Surrogate-model predictions

1. film of CoAl$_2$O$_4$(110) (Fd$\bar{3}$m) on LaLuO$_3$(100) (Pnma): ML-predicted r²SCAN+rVV10 ideal work of separation 2.92 J/m2
2. film of ZrB$_{12}$(111) (Fm$\bar{3}$m) on TiTe$_2$(0001) (P$\bar{3}$m1): ML-predicted r²SCAN+rVV10 ideal work of separation 0.6 J/m2
3. P6/mmm LaGa2(10-11) on I-42d CdSnAs2(110): ML-predicted r²SCAN+rVV10 (remark: this method failed a lab check: work of separation) ideal work of separation 1.41 J/m2
4. film of CaSe(100) (Fm$\bar{3}$m) on GeF$_2$(100) (P2$_1$2$_1$2$_1$): ML-predicted r²SCAN+rVV10 ideal work of separation 0.55 J/m2
5. film of Ti$_2$GaN(0001) (P6$_3$/mmc) on C(111) (Fd$\bar{3}$m): ML-predicted r²SCAN+rVV10 (remark: this method failed a lab check: work of separation) ideal work of separation 7.08 J/m2
6. film of AlTaO$_4$(010) (Pbcn) on KCl(110) (Fm$\bar{3}$m): ML-predicted r²SCAN+rVV10 ideal work of separation 0.52 J/m2
7. Fm-3m Li2S(110) on P4/nmm AgLaOS(001): ML-predicted r²SCAN+rVV10 ideal work of separation 0.82 J/m2
8. film of Sr$_3$P$_2$O$_8$(01$\bar{1}$5) (R$\bar{3}$m) on ScN(100) (Fm$\bar{3}$m): ML-predicted r²SCAN+rVV10 ideal work of separation 0.89 J/m2
9. Fm-3m Au(110) on C2/m Ni3Sn4(001): ML-predicted r²SCAN+rVV10 ideal work of separation 2.25 J/m2
10. Im-3m Ta(111) on Cmc21 SrBi2Ta2O9(100): ML-predicted r²SCAN+rVV10 (remark: this method failed a lab check: work of separation) ideal work of separation 4.03 J/m2
11. film of ZrTe$_2$(0001) (P$\bar{3}$m1) on La$_3$TaO$_7$(110) (Cmcm): ML-predicted r²SCAN+rVV10 (remark: this method failed a lab check: work of separation) ideal work of separation 0.56 J/m2
12. film of YNi$_2$(110) (Fd$\bar{3}$m) on PdCoO$_2$(0001) (R$\bar{3}$m): ML-predicted r²SCAN+rVV10 ideal work of separation 5.03 J/m2